Compound	Space group	System	Functional	Remark	Result
Ca₇In₃O₂	Cmmm	(010) facet	an ML model of the study of adsorption in HSE06 (starting from r2SCAN's structures)	-	hybrid-DFT (HSE06) adsorption energy for *F -2.62 eV
RbPt(SO₄)₂	C2/m	-	ML-hybrid DFT (HSE06)	-	electronic part of the relative permittivity (εel) 2.89
Pm₂SiO₄S	Pbcm	temperature: 300	ML-DFT (r2SCAN)	-	κL (avg., isotopically pure, 300 K, r2SCAN-BTE) 2.92 W/mK
Sc(0001)–1L ZrS₃ interface	-	-	ML-r2SCAN+rVV10	-	unrelaxed work of adhesion 6.32 J/m^2
SmY₃Ti₄O₁₄	R3̄m	(0001) facet, from the bulk band edges	ML-hybrid DFT (HSE06)	4f levels left out	VBM depth below vacuum 7.42 eV
amorphous Te₃₇Ge₂₅Si₁₇As₁₁Se₁₀	-	-	ML-r2SCAN+D3	a learned potential made the glass	predicted gap without tail states 1.18 eV
BiScS₃	P2₁/m	substitutional Hf on the Sc site (HfSc)	ML-hybrid DFT (HSE06)	further charges may be stable	(0/-) level relative to the valence band maximum 1.83 eV
amorphous H₅₁Si₂₇N₁₂O₁₀ (ρ = 1.978 g/cm³)	-	-	ML-DFT (r2SCAN)	a learned potential made the glass	static relative permittivity εr 5.22
LaScO₃/PbSn₀.₅Ti₀.₅O₃ heterostructure grown on SrTiO₃(001)	-	-	an ML model of a dielectric-dependent hybrid + spin-orbit coupling	this method failed a lab check	valence band discontinuity ΔEv (positive if higher in LaScO₃) -0.81 eV
Hg₀.₅Zn₀.₀₆₂₅Cd₀.₄₃₇₅Se₀.₄₃₇₅Te₀.₅₆₂₅/In₀.₈₁₂₅Al₀.₁₈₇₅As₀.₈₇₅Sb₀.₁₂₅ heterostructure grown on InP(001)	-	-	ML-HSE06 + spin-orbit coupling	this method failed a lab check	conduction band discontinuity ΔEc (positive if higher in In₀.₈₁₂₅Al₀.₁₈₇₅As₀.₈₇₅Sb₀.₁₂₅) 0.23 eV
Zr₉S₂(001) [I4₁/amd] contact to CaMg₂Bi₂(0001) [P3̄m1]	-	-	ML-r2SCAN+rVV10 with HSE06 band edges	this method failed a lab check	Schottky barrier height for electrons 0.40 eV
Ir(100) [Fm3̄m] contact to BaSiN₂(010) [Cmce]	-	-	ML-r2SCAN+rVV10 with HSE06 band edges	this method failed a lab check	Schottky barrier height for electrons 3.66 eV
CoP₂	C2/m	-	ML-DFT (r2SCAN)	-	enthalpy of formation -0.45 eV atom⁻¹
Sr2In2O5	Ima2	temperature: 300	ML-DFT (r2SCAN)	-	κL (avg., isotopically pure, 300 K, r2SCAN-BTE) 2.57 W/mK
Ba2SrGa2	P-3m1	-	ML-DFT (r2SCAN)	-	modulus of elasticity in shear 9.5 GPa
Zn₂SeTe	P3m1	(112̄0) facet	ML-DFT (r2SCAN)	-	surface energy per unit area 0.28 J/m^2
Ir₃Ga	P6₃/mmc	Ga and Ir on each other's sites, charge: 0	ML-DFT (r2SCAN)	-	antisite pair formation energy (nearby sites) 0.77 eV
CaAl₂I₈	C2/m	-	ML-r2SCAN+rVV10	-	effective mass of holes 2.42 m_0
AlCo₆Ni₂Mo₃Ir₄	Cmcm	-	ML-vdW-DF3-opt2	-	enthalpy of formation -0.20 eV atom⁻¹
V(110) [Im3̄m] contact to ZnPtF₆(011̄2) [R3̄]	-	-	ML-r2SCAN+rVV10 with HSE06 band edges	this method failed a lab check	Schottky barrier height for electrons 1.06 eV
YEr₂B₃H₁₈	P3̄	-	ML-DFT (r2SCAN)	-	κL (avg., isotopically pure, 300 K, r2SCAN-BTE) 2.07 W/mK
Ni(001) coating on CuAl2-type Ta₂Si(101)	-	-	ML-r2SCAN+rVV10	this method failed a lab check	W_sep 4.92 J/m^2
Ba2Co2O5	Pm	-	ML-r2SCAN+U	-	predicted band gap 1.30 eV
BaAgTaS4	P21/m	-	ML-r2SCAN+rVV10	-	predicted band gap 2.32 eV